ML-r²SCAN predicts that Mg₂RuCuGa₄ in Amm2, #38 has a colour CIELAB (L*) of 78. ML-r2SCAN+rVV10 predicts that ordered Ba₀.₅Sr₀.₅La₂Te₃ in Imm2, #44 has a cohesive energy of 4.9 eV/atom. ML-r2SCAN+rVV10 gives SrTeF in C2/m, #12 (at T = 300 K) a median speed (heat carriers) of 1.9 km/s. ML-DD-r2SCANH with spin-orbit coupling predicts that ZnAl₂Se₂S₂ in C2, #5 has an excess of the least direct gap over the band gap by DD-r2SCANH of 0.01 eV. ML-r²SCAN gives LaCu₂Zr in P6₃/mmc, #194 a resistivity times mean free path of 16 ×10⁻¹⁶ Ω m². ML-r2SCAN+rVV10 gives BaAg₅(112̄1) [P6/mmm]/Sr₃GaN₃(0001) [P6₃/m] a shortest distance across of 2.4 Å. ML-r2SCAN+U+rVV10 predicts that Si₃PtO₈ in R3̄m, #166 has a predicted gap slope with log volume of -2.1 eV. ML-r²SCAN predicts that AgCa4Au5 in P4/mmm has an absorption of a small sphere in water (400 to 700 nm) of 35 μm²/μm³.